Neural-network predictions for known or invented materials (not simulated directly).

TiSb deposited on ZnS (001) was studied in ML-r²SCAN, where its interface energy equals 0.27 J/m².
ScRh deposited on ZnS (110) was studied in ML-r²SCAN, where its interface energy equals 0.01 J/m².
TiB₂ deposited on BAs (110) was studied in ML-r²SCAN, where its interface energy equals 2.45 J/m².
RhPb₂ deposited on Cd₂SeTe (110) was studied in ML-r²SCAN, where its interface energy equals 0.39 J/m².
Pt₂Sn₃ deposited on InGaAs₂ (110) was studied in ML-r²SCAN, where its interface energy equals 0.69 J/m².
Within ML-r²SCAN, TiSi₂ deposited on AlN (101̄0) is found to have an interface energy of 2.16 J/m².
Within ML-r²SCAN, Ta₂AlC deposited on 3C-SiC (110) is found to have an interface energy of 1.70 J/m².
Nb deposited on GaSb (100) was studied in ML-r²SCAN, where its interface energy equals 0.48 J/m².
ZrB2 on AlP(001) was studied in ML-r²SCAN, where its interface energy equals 1.64 J/m².
Zr₂Cu deposited on AlN (101̄0) was studied in ML-r²SCAN, where its interface energy equals 1.35 J/m².
YAg on InAlP2(001) was studied in ML-r²SCAN, where its interface energy equals -1.43 J/m².
ScRu deposited on Cd₂SeTe (001) was studied in ML-r²SCAN, where its interface energy equals -0.67 J/m².